Approximate values from a learned model for materials that may not exist:

compound, symmetry, case, functional, remark, result
a-Ta₀.₉Hf₀.₁Se₂.₄₅/Si₃Ge, -, -, ML-r²SCAN with hybrid band edges, a learned potential made the glass; this method failed a lab check, barrier height for electrons going from Si₃Ge to Ta₀.₉Hf₀.₁Se₂.₄₅ 0.99 eV
Zr₂BeB₃, R3̄, (112̄0) slab, an ML model of the study of adsorption in HSE06+D4 (starting from r²SCAN's structures), -, HSE06+D4 adsorption energy of oxygen -2.83 eV
amorphous Si52Y32Al16 oxynitride with 35% N, -, -, ML-r²SCAN+rVV10, a learned potential made the glass, density 3.71 g/cc
a-In₀.₆La₀.₄O₁.₅, -, -, ML-r²SCAN+rVV10, a learned potential made the glass, tensile modulus 89 GPa